tetragonal Sc2FeRh (P4/mmm), (102) slab by ML-r2SCAN => WF 3.74 eV
hexagonal Zr9C (P6_3/mmc), (11-20) slab by ML-r2SCAN => WF 3.29 eV
orthorhombic MnFeAl (Pnma), (001) slab by ML-r2SCAN => WF 4.16 eV
orthorhombic Ho2AlGe2 (Immm), (121) slab by ML-r2SCAN => WF 3.77 eV
trigonal Ta3WMn8 (P3m1), (0001) slab by ML-r2SCAN => WF 4.12 eV
trigonal Mg2Sc4Fe9Au3 (P3m1), (10-12) slab by ML-r2SCAN => WF 3.69 eV
ZrNbFe3Ge (P63mc), (11-22) surface by ML-r2SCAN+rVV10 => WF 4.01 eV
tetragonal SrCu4Zn8 (I4/mmm), (101) slab by ML-r2SCAN => WF 3.61 eV
tetragonal Mg3CuZn8 (I4mm), (100) slab by ML-r2SCAN => WF 4.07 eV
cubic Ni2RhTe6 (F-43m), (110) slab by ML-r2SCAN+rVV10 => WF 4.88 eV
tetragonal Ca5Ag2Ga (I4/mcm), (111) slab by ML-r2SCAN => WF 2.87 eV
hexagonal ZrSn2 (P6/mmm), (11-20) slab by ML-r2SCAN => WF 4.22 eV
cubic TaRh3 (Pm-3m), (111) slab by ML-r2SCAN => WF 4.96 eV
tetragonal Y4TiN5 (I4), (130) slab by ML-r2SCAN => WF 1.85 eV
rhombohedral Zr2CrAl3 (R-3m), (01-12) slab by ML-r2SCAN => WF 3.91 eV
BaCaMgZn (F-43m), (110) surface by ML-r2SCAN => WF 2.71 eV